Calculated results with some random noise added

approximate HSE06 run on HfO2 [Pca21], Sr_Hf-Sr_Hf complex finished: binding energy (positive if they attract) (between neutral defects) = 0.18 eV
approximate HSE06 run on 4H-SiC, complex of Be substituting for Si and Be replacing a Si atom (remark: Be_Si–Be_Si can rearrange into a lower defect) finished: fixed-charge binding energy for Be_Si(-1) + Be_Si(0) → Be_Si–Be_Si(-1) = 0.48 eV
approximate HSE06 run on wurtzite AlN [P63mc], Zn_Al substitutional defect paired with substitutional Mg on the Al site at nearest-neighbour distance finished: binding energy (positive if they attract) (between neutral defects) = -0.31 eV
approximate HSE06 run on SiGe, ordered as zinc blende (the real alloy is random), nearest-neighbour configuration of the As_Si substitutional defect and a vacant Si site (remark: As_Si–v_Si(-2) can rearrange into a lower defect) finished: pair binding energy at total charge -2 = 0.86 eV
approximate HSE06 run on silicon, Au_Si-Ge_Si complex finished: energy gain upon Au_Si(0) + Ge_Si(0) → Au_Si–Ge_Si(0) = 0.61 eV
approximate HSE06 run on sphalerite ZnSe, Li_Zn substitution paired with Li at a Zn site finished: defect-pair binding energy for Li_Zn(-1) + Li_Zn(-1) + 2 h⁺ → Li_Zn–Li_Zn(0) = 0.38 eV
approximate HSE06 run on zinc-blende GaAs, C_As-Si_Ga complex finished: neutral-state association energy = 2.44 eV
approximate HSE06 run on β-Ga2O3, Hf on the Ga sublattice paired with C at a site normally held by O at nearest-neighbour distance finished: association energy for C_O(0) + Hf_Ga(+1) → C_O–Hf_Ga(+1) = -0.54 eV
approximate HSE06 run on α-quartz SiO2, Hf on Si's site next to interstitial F (remark: Hf_Si–F_i(+1) can rearrange into a lower defect; Hf_Si–F_i can rearrange into a lower defect; the host may rearrange around Hf_Si–F_i(+1); F_i(+1) can rearrange into a lower defect; F_i can rearrange into a lower defect) finished: binding energy (positive if they attract) (Fermi level at the valence band's top) = 0.59 eV
approximate HSE06 run on bixbyite In2O3 [Ia-3], nearest-neighbour configuration of an extra F atom between lattice sites and an interstitial F atom (remark: F_i–F_i can rearrange into a lower defect; F_i can rearrange into a lower defect) finished: binding energy associated with F_i(-1) + F_i(0) → F_i–F_i(-1) = 0.05 eV
approximate HSE06 run on rutile SnO2, Sb-on-Sn substitution directly beside one N atom in place of a host O atom finished: binding energy (positive if they attract) (N_O(-1) + Sb_Sn(+1) → N_O–Sb_Sn(0)) = 0.93 eV
approximate HSE06 run on bulk hexagonal BN, Mg_B-V_B pair (remark: Mg_B–v_B(-2) may not be converged; Mg_B–v_B can rearrange into a lower defect; v_B can rearrange into a lower defect) finished: binding energy (positive if they attract) (Mg_B(-1) + v_B(-1) → Mg_B–v_B(-2)) = 1.74 eV
approximate HSE06 run on alpha-Al2O3 [R-3c], C on O's site next to a vacancy of O (remark: the host may rearrange around C_O–v_O(-3); a lower state of C_O–v_O(-3) may be missing) finished: defect-pair binding energy for C_O(-2) + v_O(-1) → C_O–v_O(-3) = 0 eV
approximate HSE06 run on InGaZnO4 [P2/m], Al atom occupying a Zn site next to a missing In atom, an ordered alloy (remark: Al_Zn–v_In(+1) can rearrange into a lower defect; the host may rearrange around Al_Zn–v_In(+1); Al_Zn–v_In can rearrange into a lower defect; the host may rearrange around v_In(0)) finished: pair binding energy for a Fermi level at the valence band's top = 0.11 eV
approximate HSE06 run on hafnon, HfSiO4, aluminum on the silicon site next to titanium in place of one hafnium atom finished: pair binding energy for a Fermi level at the valence band's top = 0.73 eV
approximate HSE06 run on bulk 2H-MoS2, F occupying one S site with Se substituting for S as its nearest neighbour finished: binding energy of the pair in charge state +1 = 0.01 eV
approximate HSE06 run on monoclinic ZrO2, substitutional N on the O site directly beside Ta at a site normally held by Zr (remark: N_O–Ta_Zr(+6) may not be converged) finished: pair binding energy at total charge +6 = -1.02 eV
approximate HSE06 run on bixbyite Y2O3, Zr on the Y sublattice paired with the Zr_Y substitutional defect at nearest-neighbour distance finished: binding energy of the pair in charge state 0 = 0.15 eV
approximate HSE06 run on zinc-blende InP [F-43m], Si on the In sublattice immediately neighbouring interstitial H finished: binding energy (positive if they attract) (Si_In(+1) + H_i(-1) → Si_In–H_i(0)) = 1.21 eV
approximate HSE06 run on cubic BAs [F-43m], vacancy of B next to interstitial H finished: energy gain upon v_B(-1) + H_i(0) → v_B–H_i(-1) = 2.8 eV
approximate HSE06 run on HfZrO4 [Pc], interstitial H with substitutional Al on the Hf site as its nearest neighbour, an ordered alloy finished: charge-conserving binding energy for Al_Hf(-1) + H_i(+1) → Al_Hf–H_i(0) = 1.11 eV
approximate HSE06 run on wurtzite GaN, P_N substitutional defect with the Mg-on-Ga substitution as its nearest neighbour (remark: Mg_Ga–P_N can rearrange into a lower defect) finished: binding energy at E_F = mid-gap = -0.23 eV
approximate HSE06 run on bixbyite Sc2O3, nearest-neighbor pair of N substituting for O and a Mg atom occupying a Sc site (remark: Mg_Sc–N_O(+4) can rearrange into a lower defect; the host may rearrange around Mg_Sc–N_O(+4)) finished: fixed-charge binding energy for Mg_Sc(0) + N_O(+4) → Mg_Sc–N_O(+4) = 1.69 eV
approximate HSE06 run on CuAu-type InGaAs2, Si occupying one In site immediately neighbouring one Si atom in place of a host Ga atom, an ordered alloy (remark: Si_Ga–Si_In(+2) can rearrange into a lower defect) finished: binding energy in the neutral charge state = -0.4 eV